Machine-learning estimates, not calculations

Q: What does ML-r²SCAN+rVV10 give for InVO4 (010) with an Al (100) overlayer (remark: this method failed a lab check: work of separation)?
A: The work of separation is 1.69 J/m².

Task: estimate the ML-r²SCAN+rVV10 result for Al3Sc (111)/VSi2 (0001) (remark: this method has passed no lab check, and failed one on pairs that react).
Answer: work of separation 2.85 J/m²

Task: estimate the ML-r²SCAN+rVV10 result for Al(111) on TiO2(001) (anatase structure) (remark: this method failed a lab check: a work of adhesion's change between two substrates).
Answer: work of separation 1.07 J/m²

Task: estimate the ML-r²SCAN+rVV10 result for Al (111) with a V2AlC (0001) overlayer.
Answer: work of separation 4.99 J/m²

Task: estimate the ML-r²SCAN+rVV10 result for Sr (001)/S-terminated Ti2SC (0001) (remark: this method has passed no lab check, and failed one on pairs that react).
Answer: work of separation 2.29 J/m²

Task: estimate the ML-r²SCAN+rVV10 result for Ir2P (111) with a LiGa (110) overlayer.
Answer: work of separation 2.82 J/m²

Q: What does ML-r²SCAN+rVV10 give for YF3 (010) with a HfRu (110) overlayer (remark: this method failed a lab check: work of separation)?
A: The work of separation is 1.13 J/m².

Q: What does ML-r²SCAN+rVV10 give for Ti (0001)/Al-terminated Ti2AlN (0001) (remark: this method has passed no lab check, and failed one on pairs that react)?
A: The work of separation is 3.92 J/m².

Q: What does ML-r²SCAN+rVV10 give for ZrTe3 (10-1) with a NbGe2 (10-10) overlayer?
A: The work of separation is 1.56 J/m².

Task: estimate the ML-r²SCAN+rVV10 result for Al (111)/NbB (010) (remark: this method has passed no lab check, and failed one on pairs that react).
Answer: work of separation 3.55 J/m²

Task: estimate the ML-r²SCAN+rVV10 result for cubic ZnS (111)A with a Hf3Ge2 (110) overlayer (remark: this method failed a lab check: work of separation).
Answer: work of separation 2.12 J/m²

Task: estimate the ML-r²SCAN+rVV10 result for CoSn (10-10) with a TiAl (110) overlayer.
Answer: work of separation 3.11 J/m²

Task: estimate the ML-r²SCAN+rVV10 result for Ni (111)/MgB2 (10−11) (remark: this method has passed no lab check, and failed one on pairs that react).
Answer: work of separation 4.08 J/m²

Task: estimate the ML-r²SCAN+rVV10 result for Pm-3m HfIr3(111) on P63/mmc Mg(0001).
Answer: work of separation 3.06 J/m²

Task: estimate the ML-r²SCAN+rVV10 result for W (110)/Mo2B (101) (remark: this method has passed no lab check, and failed one on pairs that react).
Answer: work of separation 5.31 J/m²

Task: estimate the ML-r²SCAN+rVV10 result for RbNdS2 (0001) with a WS2 (0001) overlayer.
Answer: work of separation 0.21 J/m²